## crystalline VWC2 on amorphous ZrO2
ML-r2SCAN meta-GGA results
remark: a learned potential made the glass
unrelaxed work of separation: 1.43 J/m²

## film of ZrRu(100) on Cu3TaSe4(100)
ML-r2SCAN+rVV10 with HSE06 band edges results
remark: this method failed a lab check
electron barrier: 0.95 eV

## Ag2Zn2TeO6 (C2/m)
ML-r2SCAN meta-GGA results
electron effective mass: 0.41 m_e

## Al1 Fe2 Ho1 Ru2 Si2(31-1) slab (P1, No. 1)
ML-RPBE results
adsorption energy of S by RPBE: -2.11 eV

## CoBe2Au4 (Cmcm)
ML-r2SCAN meta-GGA results
bulk modulus: 145 GPa

## Al1 Ga1 In2 S6 (C2/c, No. 15)
ML-HSE06 hybrid DFT results
estimated band gap: 2.44 eV

## AsFeO3 (P21/m)
ML-r2SCAN meta-GGA results
electron effective mass: 11.9 m_e

## a-Ga62Te25Se13
ML-r2SCAN with HSE06's shift results
remark: a learned potential made the glass; this method failed a lab check
estimated Tauc gap: 0.83 eV

## Al1 Cu1 Mg1 Te3 (Cm, No. 8), substitutional Sn impurity at the Al site
ML-HSE06 hybrid DFT results
remark: further charges may be stable
transition level above valence band (0/-1): 1.15 eV

## aurous chloride (P2_1/m, No. 11)
ML-r2SCAN+rVV10 results
remark: without LO-TO splitting
highest zone-center phonon: 301 cm-1

## amorphous Al66Sr24Ti10 oxide
ML-r2SCAN meta-GGA results
remark: a learned potential made the glass
static dielectric constant: 10.1

## CuSe2(001)/BaO2H2(001) interface
ML-r2SCAN+rVV10 results
remark: this method failed a lab check
work of separation: 0.45 J/m²

## film of VIr3(111) on CaAgSb(0001) [P6_3/mmc]
ML-r2SCAN+rVV10 with HSE06 band edges results
remark: this method failed a lab check
electron barrier: 0.63 eV

## Au1 Ca6 Cd1 Si6 (Fmm2, No. 42)
ML-r2SCAN meta-GGA results
plasma frequency: 2.19 eV

## AsPO5 (P21/c)
ML-r2SCAN meta-GGA results
static dielectric constant: 8.1

## monolayer h-BN on Td-WTe2
ML-r2SCAN+rVV10 results
unrelaxed work of separation: 0.25 J/m²

## Cu4 Li5 S9 Sb3 (P2_1/c, No. 14)
ML-r2SCAN meta-GGA results
electron effective mass: 0.79 m_e

## Ge2 S3 Te1 (P222_1, No. 17)
ML-r2SCAN+rVV10 results
mean lattice thermal conductivity with one isotope of each element at 300 K by the Boltzmann equation in r2SCAN: 3.10 W/(m K)

## Fm-3m Rh(110) on P63/mmc MgMoN2(10-12)
ML-r2SCAN+rVV10 with HSE06 band edges results
remark: this method failed a lab check
electron barrier: 1.28 eV

## Ca1 Mn2 Ni3(041) slab (Cmmm, No. 65)
ML-r2SCAN meta-GGA results
surface energy: 1.52 J/m2

## film of TiGa3(001) on CaO(100)
ML-r2SCAN+rVV10 with HSE06 band edges results
remark: this method failed a lab check
electron barrier: 1.57 eV

## Cl6 Rb2 Ta1 (Fm-3m, No. 225)
ML-r2SCAN+rVV10 and HSE06 results
electronic permittivity: 3.07

## 1L ZrNCl/Cd(0001)
ML-r2SCAN+rVV10 results
unrelaxed work of separation: 0.36 J/m²

## a-Si0.76Zr0.24O1.263N0.491
ML-r2SCAN meta-GGA results
remark: a learned potential made the glass
static dielectric constant: 8.2

## Zn2OF3 (Pm)
ML-PBEsol+U results
electronic permittivity: 2.85

## 1L MoS2/Ni(110)
ML-r2SCAN+rVV10 results
unrelaxed work of separation: 1.74 J/m²

## niobium trisulphide (P-1, No. 2)
ML-r2SCAN+rVV10 results
shear modulus: 28.8 GPa

## tetragonal silver tetraiodocadmate (I-42m, No. 121)
ML-r2SCAN+rVV10 results
remark: without LO-TO splitting
highest zone-center phonon: 144 cm-1

## ThGe(100)/Lu2Ti2O7(100) interface
ML-r2SCAN+rVV10 results
remark: this method failed a lab check
work of separation: 1.28 J/m²

## amorphous Si37Zr37B26 oxide
ML-r2SCAN meta-GGA results
remark: a learned potential made the glass
static dielectric constant: 8.6

## Al2 Cs2 F9 O2 V1 (Pmc2_1, No. 26)
ML-r2SCAN meta-GGA results
hole mass: 11.5 m_e

## TiW(110) [bcc (110)]/TaS2(0001) interface
ML-r2SCAN+rVV10 results
remark: this method failed a lab check
work of separation: 3.03 J/m²